Surrogate-model predictions

- BaZrO3(100) covered by AgLaOS(001): estimated r2SCAN+rVV10 W_sep 1.32 J m-2
- ScAlO3(100) covered by NbIr(101): estimated r2SCAN+rVV10 (remark: this method failed a lab check: work of separation) W_sep 2.31 J m-2
- Cm AlGa3N4(010) [wurtzite (11-20)] on Pm-3m K3OI(100): estimated r2SCAN+rVV10 W_sep 1.83 J m-2
- AlF3(10-11) covered by WN(0001): estimated r2SCAN+rVV10 (remark: this method failed a lab check: work of separation) W_sep 1.39 J m-2
- Nb3Sn(111) covered by hexagonal Co(0001): estimated r2SCAN+rVV10 W_sep 3.62 J m-2
- P-3m1 PtTe2(0001) on P63/mmc PtSb(10-10): estimated r2SCAN+rVV10 W_sep 0.46 J m-2
- Cmcm NiB(111) on P-6m2 TaN(10-10): estimated r2SCAN+rVV10 W_sep 2.06 J m-2
- PtSn(10-10) covered by HgPo(100): estimated r2SCAN+rVV10 W_sep 1.3 J m-2
- Sr2GeSe4(100) covered by LaMg3(110): estimated r2SCAN+rVV10 (remark: this method failed a lab check: work of separation) W_sep 1.39 J m-2
- SrVO3(110)–Rh(111) interface: estimated r2SCAN+rVV10 (remark: this method has passed no lab check, and failed one on pairs that react) W_sep 1.42 J m-2
- TiRu(100) covered by TiGe2(111): estimated r2SCAN+rVV10 W_sep 4.19 J m-2
- Rh(001) on Al-ended Ti2AlN(0001) (211 MAX structure): estimated r2SCAN+rVV10 (remark: this method has passed no lab check, and failed one on pairs that react) W_sep 5.55 J m-2
- RbNdO2(10-14) covered by hexagonal GaN(10-10): estimated r2SCAN+rVV10 W_sep 0.95 J m-2
- Ru2Si(001) covered by Co2MnSi(111): estimated r2SCAN+rVV10 W_sep 4.4 J m-2
- Pm-3m VIr3(111) on Pnma Cr3C(010): estimated r2SCAN+rVV10 W_sep 6.36 J m-2
- HfRu(100) covered by VRh3(100): estimated r2SCAN+rVV10 W_sep 5.33 J m-2